Estimated by a model fitted to DFT

According to surrogate r2SCAN+rVV10, tetragonal YSi2 (103) on top of cubic Ac (110) has a separation work of 1.71 J m⁻².